Estimates from a network trained on simulations (not simulated directly):

ML-r2SCAN meta-GGA run on CaTe2O5(011) [P2_1/c] finished: surface energy = 0.4 J/m²